Surrogate-model predictions

ML-predicted HSE gives the H_i-Au_Ge complex in Ge-I a binding energy E_b for neutral defects (positive means attraction) of 1.47 eV.